Values estimated by a neural network for known or invented materials (not calculations):

compound, space group, method, remark, result
Ti₃SiC₂/ZnO(101̄0) contact, -, ML-r2SCAN with HSE06 band edges, this method failed a lab check, n-type Schottky barrier -0.24 eV
BeSrAg2S2F2, P4mm, ML-HSE, -, optical dielectric constant 4.57
Fm-3m VN(100) on Pm-3m SrTiO3(100), -, ML-r2SCAN+rVV10 with HSE06 band edges, this method failed a lab check, n-type Schottky barrier 0.18 eV
Au₂S homobilayer, -, ML-r2SCAN+rVV10, this method failed a lab check, work of separation W_sep 0.357 J/m^2
LaAl/a-ZrO₂ gate stack, -, ML-r²SCAN, a learned potential made the glass; this method failed a lab check, EWF 3.58 eV
Fm-3m Li3Sb(110) on R-3c AlF3(01-12), -, ML-r2SCAN+rVV10 with HSE06 band edges, -, VBO (Li₃Sb relative to AlF₃) 7.04 eV
Mo₃La/a-ZrO₂ gate stack, -, ML-r²SCAN, a learned potential made the glass; this method failed a lab check, EWF 3.59 eV
Sr0.5Ca0.5SnO3/LaAl0.25Sc0.75O3 on LaAl0.25Sc0.75O3(001), -, an ML model of a dielectric-dependent hybrid+SOC, this method failed a lab check, CBO (LaAl₀.₂₅Sc₀.₇₅O₃ relative to Sr₀.₅Ca₀.₅SnO₃) 2.36 eV
non-crystalline Ge₁₁As₅₆Te₃₃ (at.%), -, ML-r²SCAN, a learned potential made the glass, static dielectric constant 19.8
Mo₄Bi₂CuNaO₁₆, I4̄, ML-r²SCAN, -, electron effective mass m* 2.01 m₀
"TaSi₃/a-HfO₂ gate stack, with 2 O/nm² at the interface", -, ML-r²SCAN, a learned potential made the glass; this method failed a lab check, EWF 4.06 eV
amorphous As34Sb44Se22, -, an ML model of a learned potential, -, density (d) 5.46 g/cm3
Cs2SeF6, P-3m1, ML-r²SCAN, -, electron effective mass m* 2.38 m₀
Ag₂AsBS₄, Pmn2₁, ML-r²SCAN, -, electron effective mass m* 0.67 m₀
intermetallic Li₃Mg, P6₃/mmc, ML-r²SCAN, -, modulus of rigidity (G) 9.0 GPa
TiAlN₂(001) [rock salt (100)] covered by MoN(101̄0), -, ML-r2SCAN+rVV10, this method failed a lab check, W_sep 3.68 J/m^2